# Estimates from a network trained on simulations for materials that may not exist

Calculations on K3RhV2O8 (P-3m1) with ML-r2SCAN shifted to the HSE06 gap yield a direct absorption onset at α = 10 μm⁻¹ of 3.7 eV.
Calculations on Hg3Se2F2 (I2_13, No. 199) with ML-r2SCAN shifted to the HSE06 gap yield a direct absorption onset at α = 10 μm⁻¹ of 3.5 eV.
Calculations on CaNp4Sc3Hg2O15 (Cc, No. 9) with ML-r2SCAN shifted to the HSE06 gap yield a direct absorption onset at α = 10 μm⁻¹ of 2.8 eV.
Calculations on CaZn2Ti2O7 (Imm2, No. 44) with ML-r2SCAN shifted to the HSE06 gap yield a direct absorption onset at α = 10 μm⁻¹ of 5.0 eV.